Neural-network predictions for materials that may not exist:

We ran ML-r2SCAN meta-GGA on AlNiB in Pmma, orthorhombic and found that its transport spin polarization Pt is 11 %. We ran ML-r2SCAN+rVV10 on Cs2CuMnS4 in Fddd and found that its transport spin polarization Pt is 100 %. When Pd3Mn3Pt2 in Pmmm, orthorhombic is calculated with ML-r2SCAN meta-GGA, the transport spin polarization Pt is 21 %. We ran ML-r2SCAN meta-GGA on Hf2NbCo in P4/mmm and found that its transport spin polarization Pt is 1 %. We ran ML-r2SCAN meta-GGA on MoMgNiPt in I-4m2, tetragonal and found that its transport spin polarization Pt is 6 %. We ran ML-r2SCAN meta-GGA on Zr3MnRuAlO in F-43m, cubic and found that its transport spin polarization Pt is 4 %. When ScFeNi2Sb2 in Pmn21, orthorhombic is calculated with ML-r2SCAN meta-GGA, the transport spin polarization Pt is 55 %. We ran ML-r2SCAN meta-GGA on VPd2Pt4 in C2/m and found that its transport spin polarization Pt is 2 %. We ran ML-r2SCAN meta-GGA on Sc2Ni5C4 in Fmmm, orthorhombic and found that its transport spin polarization Pt is 6 %. We ran ML-r2SCAN meta-GGA on Sc4Mn5Ni6Bi6 in P4/nmm and found that its transport spin polarization Pt is 27 %. We ran ML-r2SCAN meta-GGA on MnNi2Au9 in P4/mmm, tetragonal and found that its transport spin polarization Pt is 32 %. When Ni2Ru3Pt15Rh4 in Pmc21, orthorhombic is calculated with ML-r2SCAN meta-GGA, the transport spin polarization Pt is 0 %.